Machine-learning estimates for real and hypothetical materials (not first-principles results):

With ML-r2SCAN+rVV10 with HSE06 band edges, we obtain for a film of CaMg$_2$Bi$_2$(0001) (P-3m1) on Si(100) (Fd-3m), lattice match 2 a valence band step from Si to CaMg$_2$Bi$_2$ of 0.60 eV.
Calculations on Cm AlGa3N4(010) [wurtzite (11-20)] on Fd-3m Ge(111), fit 2 with ML-r2SCAN+rVV10 with HSE06 band edges yield a valence band step from Ge to AlGa$_3$N$_4$ of -2.35 eV.
Calculations on a film of BeO(11-20) (P6$_3$mc) on CsS(101) (Immm), lattice match 4 with ML-r2SCAN+rVV10 with HSE06 band edges yield a valence band step from CsS to BeO of -4.40 eV.
Calculations on Fm-3m Ar(110) on R-3m GaGeTe(0001) with ML-r2SCAN+rVV10 with HSE06 band edges yield a valence band step from GaGeTe to Ar of -6.32 eV.
With ML-r2SCAN+rVV10 with HSE06 band edges, we obtain for a film of Si(100) (Fd-3m) on KF(100) (Fm-3m) a valence band step from KF to Si of 5.26 eV.
Calculations on a film of ScNiSb(110) (F-43m) on CaMg$_2$N$_2$(0001) (P-3m1) with ML-r2SCAN+rVV10 with HSE06 band edges yield a valence band step from CaMg$_2$N$_2$ to ScNiSb of 1.33 eV.
Calculations on a film of CaF$_2$(111) (Fm-3m) on K$_2$PdCl$_4$(001) (P4/mmm) with ML-r2SCAN+rVV10 with HSE06 band edges yield a valence band step from K$_2$PdCl$_4$ to CaF$_2$ of -4.07 eV.
With ML-r2SCAN+rVV10 with HSE06 band edges, we obtain for a film of Ag$_2$SiS$_3$(001) (P2$_1$/c) on ZnWO$_4$(010) (P2/c) a valence band step from ZnWO$_4$ to Ag$_2$SiS$_3$ of 2.02 eV.
With ML-r2SCAN+rVV10 with HSE06 band edges, we obtain for a film of CuInTe$_2$(103) (I-42d) on ZnSe$_2$(110) (Pa-3) a valence band step from ZnSe$_2$ to CuInTe$_2$ of 0.42 eV.
With ML-r2SCAN+rVV10 with HSE06 band edges, we obtain for a film of Na$_4$OI$_2$(001) (I4/mmm) on BaTiO$_3$(100) (Amm2) a valence band step from BaTiO$_3$ to Na$_4$OI$_2$ of 2.08 eV.
Calculations on a film of HgF$_2$(111) (Fm-3m) on Th$_3$N$_4$(0001) (R-3m), lattice match 2 with ML-r2SCAN+rVV10 with HSE06 band edges yield a valence band step from Th$_3$N$_4$ to HgF$_2$ of -2.38 eV.
Calculations on a film of SrIn$_2$P$_2$(0001) (P6$_3$/mmc) on SnNb$_2$O$_6$(100) (C2/c) with ML-r2SCAN+rVV10 with HSE06 band edges yield a valence band step from SnNb$_2$O$_6$ to SrIn$_2$P$_2$ of 1.48 eV.
Calculations on a film of GaAs(110) (F-43m) on BaCeO$_3$(010) (Pnma) with ML-r2SCAN+rVV10 with HSE06 band edges yield a valence band step from BaCeO$_3$ to GaAs of 1.99 eV.
Calculations on a film of BaF$_2$(111) (Fm-3m) on ZnO(11-20) (P6$_3$mc) with ML-r2SCAN+rVV10 with HSE06 band edges yield a valence band step from ZnO to BaF$_2$ of -2.99 eV.
Calculations on Fddd Sc2S3(001) on Fd-3m Ge(100) with ML-r2SCAN+rVV10 with HSE06 band edges yield a valence band step from Ge to Sc$_2$S$_3$ of -1.64 eV.
Calculations on a film of TiS$_3$(10-1) (P2$_1$/m) on InAs(110) (F-43m), lattice match 2 with ML-r2SCAN+rVV10 with HSE06 band edges yield a valence band step from InAs to TiS$_3$ of -0.10 eV.